ML-r2SCAN predicts that Ca10P6S3O30 [Pm, no. 6] has an elastic tensor component C12 of 46 GPa.
ML-r2SCAN+rVV10 predicts that Ce3Y2Bi3 [P63/mcm] has a spin-orbit-corrected formation energy per atom of -0.85 eV atom⁻¹.
ML-r2SCAN gives Ti4V21SnAsN29 [Pm, no. 6] an ε2 at 1.5 eV excluding the intraband (Drude) term of 22.8.
ML-r2SCAN gives Sr3Ag8Zn [P31m, no. 157] an ε2 at 2 eV excluding the intraband (Drude) term of 9.1.
ML-r2SCAN+rVV10 gives a film of Fd-3m Ti2C(100) on I4_1md NbP(001) a V_CPD of -0.32 eV.
ML-r2SCAN predicts that Sr2Y3SiGe6 [Immm] has an ε2 at 0.5 eV excluding the intraband (Drude) term of 51.
ML-r2SCAN gives Li2Y2Si2TeO10 [P2_1/c, no. 14] an IR intensity summed over all modes of 12974 km/mol.
ML-r2SCAN+U shifted to the HSE06 gap gives TlCo2F6 [P4_2nm, no. 102] a threshold energy for direct absorption of 1 per micrometer of 2.39 eV.
ML-r2SCAN gives Ca5CuPb3 [P63/mcm] a mean interband ε″ (800–2500 nm) of 21.4.
ML-r2SCAN gives LaSrPd2As2 [P-3m1, no. 164] a reflectance (λ = 633 nm) of 40.8 %.
ML-r2SCAN predicts that VFe6Ir [P4/mmm, no. 123] has a volume-normalised absorption cross-section of a small spherical particle in water over 400–700 nm of 11.4 μm²/μm³.
ML-r2SCAN+rVV10 predicts that a film of Cmcm ZrGe2(021) on P6_3/mmc MoSe2(0001) has a dipole-induced potential shift at the interface of 0.17 eV.
ML-r2SCAN gives a neutral vacant O site in ZnH2Se2O8 [P2_1/c, no. 14] a change in net spin moment caused by a single vacancy of -0.004 μ_B.
ML-r2SCAN predicts that YSc5Ru6 [Immm, no. 71] has an ε2 at 1.25 eV excluding the intraband (Drude) term of 4.97.
ML-r2SCAN+rVV10 predicts that ZrCl2 [R3m] has an ω_max of 353 cm-1.
ML-r2SCAN+rVV10 predicts that Ba4Al4Cl15F5 [C2/c] has a conduction-band effective mass along c of 0.50 m_e.
ML-r2SCAN+rVV10 and r2SCAN predicts that InGaAlAs3 [Imm2, no. 44] has a max. longitudinal piezo voltage constant g of 11 mV m/N.
ML-r2SCAN shifted to the HSE06 gap gives KCO2F [P2_1/m, no. 11] a real refractive index (589 nm) of 1.48.
ML-r2SCAN gives Ca2Cu2Ge [C2/c, no. 15] a √⟨v_F²⟩ of 3.91 ×10⁵ m/s.
ML-r2SCAN predicts that AgPbOS [P4/nmm, no. 129] has a Re εr at 633 nm wavelength of 4.6.
ML-r2SCAN shifted to the HSE06 gap gives CuBrMo2O4 [P-6m2, no. 187] a real refractive index (589 nm) of 3.14.
ML-r2SCAN+rVV10 gives 81TiO2-12GeO2-7SiO2 glass (mol%) (remark: a learned potential made the glass) a mean cationic coordination number ⟨CN⟩ of 5.30.
ML-r2SCAN predicts that Ca2VPt3Si4 [P-4m2] has an elastic tensor component C33 of 193 GPa.
ML-r2SCAN gives YTaO4 [C2, no. 5] an elastic tensor component C44 of 68.5 GPa.